Estimated by a model fitted to DFT

Crystal & Functional & Remark & Ideal work of separation (W_sep) [J/m^2] \\
\hline
cubic KTaO3(110) deposited on cubic Ba2MgWO6(100) & estimated r2SCAN+rVV10 & - & 1.17 \\
P63/mmc Mo2GaC(0001) on Pm-3m Rb3AuO(110) & estimated r2SCAN+rVV10 & this method failed a lab check: work of separation & 0.57 \\
Fm-3m Pd(100) on I4/mmm Bi2O2Se(103) & estimated r2SCAN+rVV10 & this method failed a lab check: work of separation & 1.79 \\
tetragonal SrWO4(001) deposited on cubic ZnSe(110) & estimated r2SCAN+rVV10 & - & 0.44 \\
cubic ZrRh3(110) deposited on tetragonal TiSb2(112) & estimated r2SCAN+rVV10 & - & 3.68 \\
R-3m CuGaO2(11-20) on Fm-3m Rb2PbCl6(110) & estimated r2SCAN+rVV10 & - & 0.66 \\
ferroelectric orthorhombic ZrO2(100) deposited on trirutile Bi2MgO6(100) & estimated r2SCAN+rVV10 & - & 1.53 \\
Fm-3m BaO(100) on Fm-3m RbBr(110) & estimated r2SCAN+rVV10 & - & 0.27 \\